According to ML-r²SCAN+rVV10, Sr3Ca3As3N (I-4m2) has an effective mass of holes of 0.64 m_0. At the ML-r²SCAN+rVV10 level, BaCdGaS13Tl2 (I-4m2, no. 119) shows an effective mass of holes of 3.15 m_0. At the ML-r²SCAN level, BiCa4O13Sb3 (P2_1/m, no. 11) shows an effective mass of holes of 2.26 m_0. According to ML-r²SCAN, AlNaO8Zr3 (Cm, no. 8) has an effective mass of holes of 5.1 m_0. At the ML-r²SCAN level, MgO4Pr2 (Cmce, no. 64) shows an effective mass of holes of 2.19 m_0. According to ML-r²SCAN+rVV10, Cs2FI3Pd (Amm2, no. 38) has an effective mass of holes of 2.00 m_0. At the ML-r²SCAN level, FrCsPa2Br2F22 (I4/mcm) shows an effective mass of holes of 25.2 m_0. According to ML-r²SCAN, H2NaRb (P4/nmm, no. 129) has an effective mass of holes of 1.78 m_0.